## TaON(100) [P2_1/c] on ZnGeAs2(100) [I-42d]
ML-r²SCAN+rVV10 results
remark: this method failed a lab check
interfacial work of separation: 0.81 J m-2

## Mg6NiGe2PdRh5 (space group Immm, #71)
ML-DFT-r2SCAN results
E_f: -0.59 eV per atom

## magnesium chromium copper oxide (MgCr2Cu2O8) (space group P-1, #2)
ML-DFT-HSE06 results
ε∞: 5.31

## Mg3Se2Te (01-12) (space group P-3m1, #164)
ML-DFT-r2SCAN results
ionisation energy: 4.74 eV